Estimated by a model fitted to DFT

Within ML-predicted r2SCAN meta-GGA, diffusion of interstitial Se in β-Si₃N₄ [P6₃/m] (q=+2) is found to have a migration barrier of 0.27 eV.
Within estimated HSE06 hybrid DFT, B on Ge's site next to F on Ge's site in diamond-cubic Ge [Fd-3m] (remark: shallow levels aren't counted) is found to have a (+2/+1) double donor level above the valence band of 0.29 eV.
Within surrogate HSE06 hybrid DFT, the (F_O–Clᵢ) defect complex in corundum (Al₂O₃) (remark: shallow levels aren't counted) is found to have a (+2/+1) double donor level above the valence band of 2.77 eV.
Within ML-predicted HSE06 hybrid DFT, the (Sn_Hf–Mnᵢ) defect complex in m-HfO₂ is found to have an E_bind (Sn_Hf⁰ + Mnᵢ⁺² → (Sn_Hf-Mnᵢ)⁺², > 0 is attractive) of 0.27 eV.
Nb on Zr's site next to interstitial Co in monoclinic ZrO2 [P21/c] was studied in estimated HSE06 hybrid DFT, where its E_bind (Nb_Zr⁺¹ + Coᵢ⁺¹ → (Nb_Zr-Coᵢ)⁺², > 0 is attractive) equals -0.03 eV.
The (Lu_Ga–P_Ga) defect complex in hexagonal GaN was studied in estimated HSE06 hybrid DFT, where its E_bind (Fermi energy at the valence band edge, > 0 is attractive) equals 0.24 eV.
The (Mo_In–Si_In) defect complex in bixbyite In₂O₃ was studied in estimated HSE06 hybrid DFT, where its E_bind (neutral defects, > 0 is attractive) equals -0.07 eV.
Se on N's site next to Zr on Al's site in wurtzite AlN [P63mc] was studied in ML-HSE06 hybrid DFT (remark: shallow levels aren't counted), where its (0/−1) acceptor level above the valence band equals 5.41 eV.